{"formula": "NaLa3SiS7", "sg": "P63", "case": "Mg on La's site, in the growth that favours it most", "xc": "ML-r²SCAN with HSE06 band edges", "remark": "further charges may be stable", "formation energy with Fermi level in mid gap [eV]": 0.90}
{"formula": "CdZnSe2", "sg": "P-4m2", "case": "N on Se's site, in the growth that favours it most", "xc": "ML-r²SCAN+rVV10 with HSE06 band edges", "remark": "further charges may be stable", "formation energy with Fermi level in mid gap [eV]": 2.44}
{"formula": "Li7 O6 Ta1", "sg": "R3", "case": "Cl atom occupying an O lattice site, in the growth regime where the defect forms most readily", "xc": "ML-r²SCAN with HSE06 band edges", "remark": "further charges may be stable", "formation energy with Fermi level in mid gap [eV]": 0.93}
{"formula": "Al2 Ca2 O5", "sg": "Ima2", "case": "Cl atom occupying an O lattice site", "xc": "an ML model of the study of a defect (r²SCAN+rVV10, against HSE06's band edges)", "remark": "further charges may be stable", "defect's formation energy in mid-gap, under the growth that favours it [eV]": 2.03}
{"formula": "S3 Sc2", "sg": "C2/m", "case": "Er atom occupying a Sc lattice site, in the growth regime where the defect forms most readily", "xc": "ML-r²SCAN with HSE06 band edges", "remark": "further charges may be stable", "formation energy with Fermi level in mid gap [eV]": 0.10}
{"formula": "Ga1 N1", "sg": "P6_3mc", "case": "Fe atom occupying a Ga lattice site", "xc": "an ML model of the study of a defect (r²SCAN, against HSE06's band edges)", "remark": "further charges may be stable", "defect's formation energy in mid-gap, under the growth that favours it [eV]": 1.33}
{"formula": "O4 Sn1 Zr1", "sg": "Cmmm", "case": "Zr self-interstitial, in the growth regime where the defect forms most readily", "xc": "ML-r²SCAN with HSE06 band edges", "remark": "further charges may be stable", "formation energy with Fermi level in mid gap [eV]": 1.09}
{"formula": "Al1 Cs1 Se2", "sg": "Pna2_1", "case": "antisite Se on the Al sublattice, in the growth regime where the defect forms most readily", "xc": "ML-r²SCAN+rVV10 with HSE06 band edges", "remark": "further charges may be stable", "formation energy with Fermi level in mid gap [eV]": 1.27}
{"formula": "Bi1 Cd2 Cu1 Ga2 Sb2 Te4", "sg": "P1", "case": "antisite Sb on the Te sublattice, in the growth regime where the defect forms most readily", "xc": "ML-r²SCAN+rVV10 with HSE06 band edges", "remark": "further charges may be stable", "formation energy with Fermi level in mid gap [eV]": 0.18}
{"formula": "C1 F1 K3 O3", "sg": "R-3c", "case": "Mg interstitial, in the growth regime where the defect forms most readily", "xc": "ML-r²SCAN with HSE06 band edges", "remark": "further charges may be stable", "formation energy with Fermi level in mid gap [eV]": 3.13}
{"formula": "As1 La1 O1 Zn1", "sg": "P4/nmm", "case": "antisite O on the As sublattice, in the growth regime where the defect forms most readily", "xc": "ML-r²SCAN with HSE06 band edges", "remark": "further charges may be stable", "formation energy with Fermi level in mid gap [eV]": 1.87}
{"formula": "Bi2 Cd9 Hg3 Mg24 S40", "sg": "P2_1", "case": "Al atom occupying a Mg lattice site, in the growth regime where the defect forms most readily", "xc": "ML-r²SCAN+rVV10 with HSE06 band edges", "remark": "further charges may be stable", "formation energy with Fermi level in mid gap [eV]": 0.04}
{"formula": "Li1 Nb3 O8", "sg": "Cmcm", "case": "Te atom occupying a Nb lattice site, in the growth regime where the defect forms most readily", "xc": "ML-r²SCAN with HSE06 band edges", "remark": "further charges may be stable", "formation energy with Fermi level in mid gap [eV]": -0.12}
{"formula": "CuInGe2P4", "sg": "Pc", "case": "O on P's site, in the growth that favours it most", "xc": "ML-r²SCAN with HSE06 band edges", "remark": "further charges may be stable", "formation energy with Fermi level in mid gap [eV]": 2.02}
{"formula": "C2 Ca1 Cu1 O6", "sg": "P-1", "case": "Ge atom occupying a C lattice site, in the growth regime where the defect forms most readily", "xc": "ML-r²SCAN with HSE06 band edges", "remark": "further charges may be stable", "formation energy with Fermi level in mid gap [eV]": 1.83}
{"formula": "F2 Mo1 O4 Pb2", "sg": "C2/c", "case": "F self-interstitial, in the growth regime where the defect forms most readily", "xc": "ML-r²SCAN with HSE06 band edges", "remark": "further charges may be stable", "formation energy with Fermi level in mid gap [eV]": 0.81}
{"formula": "Be2MnO3", "sg": "Pna21", "case": "N on O's site, in the growth that favours it most", "xc": "ML-r²SCAN with HSE06 band edges", "remark": "further charges may be stable", "formation energy with Fermi level in mid gap [eV]": 1.25}
{"formula": "Br1 N1 Th1", "sg": "P4/nmm", "case": "Nb atom occupying a Th lattice site, in the growth regime where the defect forms most readily", "xc": "ML-r²SCAN+rVV10 with HSE06 band edges", "remark": "further charges may be stable", "formation energy with Fermi level in mid gap [eV]": 1.56}
{"formula": "ordered In0.25Al0.75Sb", "sg": "Pmn2_1", "case": "H interstitial", "xc": "an ML model of the study of a defect (r²SCAN, against HSE06's band edges)", "remark": "further charges may be stable", "defect's formation energy in mid-gap, under the growth that favours it [eV]": 1.57}
{"formula": "Cd3SiS5", "sg": "P4/nmm", "case": "interstitial H, in the growth that favours it most", "xc": "ML-r²SCAN with HSE06 band edges", "remark": "further charges may be stable", "formation energy with Fermi level in mid gap [eV]": 0.95}
{"formula": "Hf1 O1 S1", "sg": "P2_13", "case": "In atom occupying an O lattice site, in the growth regime where the defect forms most readily", "xc": "ML-r²SCAN with HSE06 band edges", "remark": "further charges may be stable", "formation energy with Fermi level in mid gap [eV]": 4.26}
{"formula": "MgHg2S3", "sg": "Cc", "case": "Si on S's site", "xc": "an ML model of the study of a defect (r²SCAN, against HSE06's band edges)", "remark": "further charges may be stable", "defect's formation energy in mid-gap, under the growth that favours it [eV]": 3.08}
{"formula": "Ga2Si2O7", "sg": "P21/c", "case": "Pd on Ga's site, in the growth that favours it most", "xc": "ML-r²SCAN with HSE06 band edges", "remark": "further charges may be stable", "formation energy with Fermi level in mid gap [eV]": 1.64}
{"formula": "Si", "sg": "Fd-3m", "case": "Al interstitial, in the growth regime where the defect forms most readily", "xc": "ML-r²SCAN with HSE06 band edges", "remark": "further charges may be stable", "formation energy with Fermi level in mid gap [eV]": 3.09}